Output of a DFT surrogate for materials that may not exist (not simulated directly):

Formula	Method	Remark	Result
β-Al0.75Ga1.25O3/β-Al0.5In0.25Ga1.25O3 on β-In0.5Ga1.5O3(−201)	an ML model of a dielectric-dependent hybrid+SOC	this method failed a lab check	conduction band offset E_c(β-Al0.5In0.25Ga1.25O3) − E_c(β-Al0.75Ga1.25O3) -0.22 eV
NaNbO3/YAlO3 on LaAlO3(001)	an ML model of a dielectric-dependent hybrid+SOC	this method failed a lab check	conduction band offset E_c(YAlO3) − E_c(NaNbO3) 3.59 eV
KNbO3–BaZrO3 heterointerface, (001) orientation, at the in-plane lattice constant of BaSnO3	an ML model of a dielectric-dependent hybrid+SOC	this method failed a lab check	conduction band offset E_c(BaZrO3) − E_c(KNbO3) 2.08 eV
Ba0.5Pb0.5Hf0.25Sn0.75O3–Sr0.5Pb0.5Sn0.75Ti0.25O3 heterointerface, (001) orientation, at the in-plane lattice constant of Sr0.5Pb0.5HfO3	an ML model of a dielectric-dependent hybrid+SOC	this method failed a lab check	conduction band offset E_c(Sr0.5Pb0.5Sn0.75Ti0.25O3) − E_c(Ba0.5Pb0.5Hf0.25Sn0.75O3) 0.08 eV
PbTi0.25Ge0.75O3–AgTa0.75Sb0.25O3 heterointerface, (001) orientation, at the in-plane lattice constant of LSAT	an ML model of a dielectric-dependent hybrid+SOC	this method failed a lab check	conduction band offset E_c(AgTa0.75Sb0.25O3) − E_c(PbTi0.25Ge0.75O3) 0.24 eV
KNbO3–Ba0.5Sr0.5ZrO3 heterointerface, (001) orientation, at the in-plane lattice constant of GdScO3	an ML model of a dielectric-dependent hybrid+SOC	this method failed a lab check	conduction band offset E_c(Ba0.5Sr0.5ZrO3) − E_c(KNbO3) 2.24 eV
LaGa0.75Sc0.25O3–Ca0.5Pb0.5SnO3 heterointerface, (001) orientation, at the in-plane lattice constant of K0.5Ag0.5TaO3	an ML model of a dielectric-dependent hybrid+SOC	this method failed a lab check	conduction band offset E_c(Ca0.5Pb0.5SnO3) − E_c(LaGa0.75Sc0.25O3) -2.30 eV
BiAl0.75Ga0.25O3–Ba0.5Pb0.5TiO3 heterointerface, (001) orientation, at the in-plane lattice constant of Ba0.5Pb0.5TiO3	an ML model of a dielectric-dependent hybrid+SOC	this method failed a lab check	conduction band offset E_c(Ba0.5Pb0.5TiO3) − E_c(BiAl0.75Ga0.25O3) -0.14 eV
β-Al1.5In0.25Ga0.25O3–β-Al0.75Ga1.25O3 heterointerface, (−201) orientation, at the in-plane lattice constant of β-Al1.5Ga0.5O3	an ML model of a dielectric-dependent hybrid+SOC	this method failed a lab check	conduction band offset E_c(β-Al0.75Ga1.25O3) − E_c(β-Al1.5In0.25Ga0.25O3) -0.35 eV
β-Al0.25Ga1.75O3/β-Al0.75In0.5Ga0.75O3 on β-Al0.25In0.25Ga1.5O3(010)	an ML model of a dielectric-dependent hybrid+SOC	this method failed a lab check	conduction band offset E_c(β-Al0.75In0.5Ga0.75O3) − E_c(β-Al0.25Ga1.75O3) -0.22 eV
BaHf0.75Ti0.25O3/CaZr0.75Ti0.25O3 on SrTiO3(001)	an ML model of a dielectric-dependent hybrid+SOC	this method failed a lab check	conduction band offset E_c(CaZr0.75Ti0.25O3) − E_c(BaHf0.75Ti0.25O3) 0.40 eV
LaGaO3/PbZr0.5Ge0.5O3 on LaScO3(001)	an ML model of a dielectric-dependent hybrid+SOC	this method failed a lab check	conduction band offset E_c(PbZr0.5Ge0.5O3) − E_c(LaGaO3) -1.27 eV
SrHfO3–LaSc0.75Lu0.25O3 heterointerface, (001) orientation, at the in-plane lattice constant of PbZr0.75Sn0.25O3	an ML model of a dielectric-dependent hybrid+SOC	this method failed a lab check	conduction band offset E_c(LaSc0.75Lu0.25O3) − E_c(SrHfO3) 0.36 eV
NaNbO3–KTa0.75Nb0.25O3 heterointerface, (001) orientation, at the in-plane lattice constant of BaSnO3	an ML model of a dielectric-dependent hybrid+SOC	this method failed a lab check	conduction band offset E_c(KTa0.75Nb0.25O3) − E_c(NaNbO3) 0.21 eV
LaScO3/Sr0.5Pb0.5Hf0.5Ti0.5O3 on YInO3(001)	an ML model of a dielectric-dependent hybrid+SOC	this method failed a lab check	conduction band offset E_c(Sr0.5Pb0.5Hf0.5Ti0.5O3) − E_c(LaScO3) -1.91 eV
Sr0.5Ca0.5HfO3/K0.5Ag0.5NbO3 on CaTi0.75Ge0.25O3(001)	an ML model of a dielectric-dependent hybrid+SOC	this method failed a lab check	conduction band offset E_c(K0.5Ag0.5NbO3) − E_c(Sr0.5Ca0.5HfO3) -3.01 eV
AgSbO3–BiAl0.75Sc0.25O3 heterointerface, (001) orientation, at the in-plane lattice constant of LaAlO3	an ML model of a dielectric-dependent hybrid+SOC	this method failed a lab check	conduction band offset E_c(BiAl0.75Sc0.25O3) − E_c(AgSbO3) 2.29 eV
La0.5Bi0.5ScO3–AgSbO3 heterointerface, (001) orientation, at the in-plane lattice constant of KNbO3	an ML model of a dielectric-dependent hybrid+SOC	this method failed a lab check	conduction band offset E_c(AgSbO3) − E_c(La0.5Bi0.5ScO3) -3.05 eV
SrTiO3/K0.5Ag0.5SbO3 on SrTiO3(001)	an ML model of a dielectric-dependent hybrid+SOC	this method failed a lab check	conduction band offset E_c(K0.5Ag0.5SbO3) − E_c(SrTiO3) -2.14 eV
β-Al0.25Ga1.75O3–β-Al0.25In0.5Ga1.25O3 heterointerface, (−201) orientation, at the in-plane lattice constant of β-Ga2O3	an ML model of a dielectric-dependent hybrid+SOC	this method failed a lab check	conduction band offset E_c(β-Al0.25In0.5Ga1.25O3) − E_c(β-Al0.25Ga1.75O3) -0.22 eV
PbZrO3/Ba0.5Sr0.5HfO3 on KTaO3(001)	an ML model of a dielectric-dependent hybrid+SOC	this method failed a lab check	conduction band offset E_c(Ba0.5Sr0.5HfO3) − E_c(PbZrO3) 1.65 eV
β-Al1.25In0.5Ga0.25O3–β-Al0.75In0.5Ga0.75O3 heterointerface, (010) orientation, at the in-plane lattice constant of β-Al0.5In0.25Ga1.25O3	an ML model of a dielectric-dependent hybrid+SOC	this method failed a lab check	conduction band offset E_c(β-Al0.75In0.5Ga0.75O3) − E_c(β-Al1.25In0.5Ga0.25O3) -0.44 eV
SrZr0.5Hf0.5O3–K0.5Ag0.5NbO3 heterointerface, (001) orientation, at the in-plane lattice constant of CaZr0.5Ge0.5O3	an ML model of a dielectric-dependent hybrid+SOC	this method failed a lab check	conduction band offset E_c(K0.5Ag0.5NbO3) − E_c(SrZr0.5Hf0.5O3) -2.61 eV
β-Al1.5In0.5O3–β-Al1.25Ga0.75O3 heterointerface, (010) orientation, at the in-plane lattice constant of β-Al1.5In0.25Ga0.25O3	an ML model of a dielectric-dependent hybrid+SOC	this method failed a lab check	conduction band offset E_c(β-Al1.25Ga0.75O3) − E_c(β-Al1.5In0.5O3) 0.59 eV